Rough figures, taken from calculations and perturbed at random

hexagonal GaN, Zn_Ga-V_N complex | approximate HSE06 | binding energy associated with Zn_Ga(-1) + v_N(+1) → Zn_Ga–v_N(0): 1.26 eV
polar orthorhombic HfO2, nearest-neighbor pair of N substituting for O and La substituting for Hf | approximate HSE06 | 0/-2 thermodynamic level (from VBM): 2.26 eV
zinc-blende ZnTe, substitutional phosphorus on the tellurium sublattice paired with the zinc vacancy | approximate HSE06 (remark: P_Te–v_Zn can rearrange into a lower defect) | energy released by the reaction P_Te(-1) + v_Zn(-1) → P_Te–v_Zn(-2): 0.01 eV
cubic Y2O3, F_O-V_O pair | approximate HSE06 (remark: F_O–v_O(-1) has rearranged away from the named sites) | binding energy (positive if they attract) (F_O(-1) + v_O(0) → F_O–v_O(-1)): -0.22 eV